Properties predicted by machine learning for materials that may not exist

Calculations on Mo7B3 (P63mc) with ML-r2SCAN meta-GGA yield a G-modulus of 126 GPa.
Calculations on Nb2S9 (No. 2) with ML-r2SCAN+rVV10 yield a G-modulus of 11 GPa.